Read every value below as a machine-learned estimate of what the stated method would give, not as a calculation or measurement. Some random noise has been added.

We report the ML-HSE06 binding energy (cost of moving the two defects far apart, all species neutral) for an extra F atom between lattice sites next to Zn substituting for Al in Al2O3 (C2/m) as 0.9 eV.
The entry for ZrO2 (P21/c) containing Bi substituting for Zr and interstitial Cr as nearest neighbours records the ML-HSE06 association energy (energy released on pairing, with all species neutral) as about 1.4 eV.
The binding energy that ML-HSE06 assigns to the Co interstitial in the first coordination shell of a single Nb atom replacing Ge in Ge (remark: all defects neutral) is 1.5 eV.
The ML-r2SCAN prediction for the relaxed adhesion energy (work per area to split the interface, minimized over which surface keeps the impurity) of a film of Al3Sc(111) on VSi-ended A15-type V3Si(001) with an amount of Cl equivalent to 1/2 ML at the interface (remark: not checked against measurements) is about 0.3 J/m2.
With ML-HSE06, the complex binding energy (sum of the two neutral formation energies minus that of the neutral pair) for the nearest-neighbour configuration of an extra O atom between lattice sites and interstitial Ti in WSe2 (P63/mmc) is 2.3 eV.
Within the ML-r2SCAN approximation, the interface segregation energy (referenced to the dopant inside the semiconductor, negative if the best interface site attracts it) for one S atom in an interstitial position located at the Si(110)/ErBi (relaxed from COD 1539423) boundary (remark: an idealized interface) takes the value about -3.62 eV.
Turning to the La_Ge substitutional defect paired with Na at an interstitial site at nearest-neighbour distance in SiGe (F-43m), the ML-HSE06 neutral-pair binding energy (positive when the pair is more stable than its separate neutral parts) amounts to about 2.1 eV.
Q: What is the ML-HSE06 pair dissociation energy (energy needed to split the neutral pair into isolated neutral defects) for Ti at a site normally held by Ge and a single Co interstitial side by side in quartz-type GeO2? A: 0.86 eV.
The relaxed work of separation for the In(101)-on-rock salt-type HfN(001) interface carrying Cl at 6.2 atoms per nm² (remark: not checked against measurements), according to ML-r2SCAN, is about 0.3 J/m².
Evaluating the binding energy (separated minus paired, all defects neutral) for one W atom in an interstitial position adjacent to substitutional Bi on the Si site in 4H-SiC with ML-HSE06 gives 0.3 eV.
Evaluating the interfacial segregation energy (energy at the preferred interface site, taking the semiconductor interior as zero) for As on the Si sublattice at the La5Si3/SiGe(001) interface (remark: an idealized interface) with ML-r2SCAN gives -1.6 eV.
